Surrogate-model predictions

tetragonal SnO (P4/nmm), interstitial Ag (Ag_{i}) diffusion, charge state +2 | ML-estimated r2SCAN | migration barrier 0.55 eV
rutile GeO2 (P4_2/mnm), interstitial vanadium diffusion, charge state +5 | ML-estimated r2SCAN | migration barrier 0.83 eV
zinc-blende CdTe (F-43m), diffusion of Cd-site Y via Cd vacancies, charge state -1 | ML-estimated r2SCAN | migration barrier 1.28 eV
InGaZnO4 (P2/m), Ta migration by the interstitial mechanism, ordered crystalline, charge +3 | estimated HSE06 | migration barrier 1.18 eV
ZnTe (F-43m), H migration by the interstitial mechanism, zinc-blende, charge +1 | ML-predicted HSE06 | migration barrier 0.54 eV
In2O3 (Ia-3), Sr migration by the vacancy mechanism, bixbyite, on In's site, paired with a vacancy of In, charge -4 | ML-r2SCAN | migration barrier 2.3 eV
cuprite Cu2O (Pn-3m), interstitial Ta (Ta_{i}) diffusion, charge state 0 | ML-estimated r2SCAN | migration barrier 0.71 eV
WC-type TaN (P-6m2), diffusion of N-site Mo via N vacancies | ML-predicted r2SCAN | migration barrier 4.91 eV
θ-Al2O3 (C2/m), interstitial Si (Si_{i}) diffusion, charge state -2 | ML-HSE06 | migration barrier 1.02 eV
bixbyite Sc2O3 (Ia-3), interstitial Sn (Sn_{i}) diffusion, charge state +2 | ML-estimated r2SCAN | migration barrier 1.58 eV
wurtzite GaN (P6_3mc), diffusion of Ga-site Nb via Ga vacancies, charge state -1 | ML-estimated r2SCAN | migration barrier 2.67 eV
diamond-cubic Ge (Fd-3m), interstitial Cr (Cr_{i}) diffusion, charge state 0 | ML-estimated HSE06 | migration barrier 0.6 eV
orthorhombic Si2N2O (Cmc2_1), interstitial Co (Co_{i}) diffusion, charge state +2 | ML-predicted r2SCAN | migration barrier 0.44 eV
rutile TiO2 (P4_2/mnm), interstitial Fe (Fe_{i}) diffusion, charge state +1 | ML-estimated r2SCAN | migration barrier 0.74 eV
HfO2 (P21/c), Cu migration by the interstitial mechanism, monoclinic, charge 0 | surrogate HSE06 | migration barrier 2 eV
β-Ga2O3 (C2/m), interstitial W (W_{i}) diffusion, charge state +4 | ML-predicted HSE06 | migration barrier 1.37 eV
bcc Nb (Im-3m), diffusion of Nb-site Ag via Nb vacancies | ML-estimated r2SCAN | migration barrier 1.07 eV
Ag (Fm-3m), Nb migration by the vacancy mechanism, fcc, on Ag's site, paired with a vacancy of Ag | surrogate r2SCAN | migration barrier 0.64 eV
zinc-blende BAs (F-43m), interstitial Mn (Mn_{i}) diffusion, charge state 0 | ML-estimated r2SCAN | migration barrier 1.69 eV
zinc-blende GaSb (F-43m), diffusion of Ga-site B via Ga vacancies, charge state 0 | ML-r2SCAN | migration barrier 2.21 eV
diamond-cubic Si (Fd-3m), interstitial Zr (Zr_{i}) diffusion, charge state +1 | ML-predicted r2SCAN | migration barrier 2.3 eV
zinc-blende GaP (F-43m), diffusion of P-site O via P vacancies, charge state -2 | ML-r2SCAN | migration barrier 2.81 eV
InP (F-43m), W migration by the interstitial mechanism, zinc-blende, charge +3 | ML-HSE06 | migration barrier 1.8 eV
tetragonal SrTiO3 (I4/mcm), interstitial Ni (Ni_{i}) diffusion, charge state +2 | ML-predicted HSE06 | migration barrier 2.08 eV
zinc-blende AlAs (F-43m), diffusion of As-site N via As vacancies, charge state +1 | surrogate HSE06 | migration barrier 2.73 eV
bulk 2H-WS2 (P6_3/mmc), interstitial As (As_{i}) diffusion, charge state -1 | ML-estimated r2SCAN | migration barrier 0.9 eV
TiN (Fm-3m), vanadium migration by the vacancy mechanism, rock-salt, on N's site, paired with a vacancy of N | ML-estimated r2SCAN | migration barrier 3.66 eV
Y3Al5O12 (Ia-3d), Ga migration by the vacancy mechanism, garnet, on O's site, paired with a vacancy of O, charge -1 | ML-predicted r2SCAN | migration barrier 3.24 eV
bcc Ta (Im-3m), diffusion of Ta-site Na via Ta vacancies | ML-predicted r2SCAN | migration barrier 1.03 eV
LiTaO3 (R3c), Na migration by the interstitial mechanism, rhombohedral, charge +1 | surrogate r2SCAN | migration barrier 1.46 eV
ordered zinc-blende SiGe (F-43m), interstitial P (P_{i}) diffusion, charge state 0 | surrogate r2SCAN | migration barrier 0.53 eV
tetragonal ZrO2 (P4_2/nmc), diffusion of Zr-site Hf via Zr vacancies, charge state -4 | ML-r2SCAN | migration barrier 3.25 eV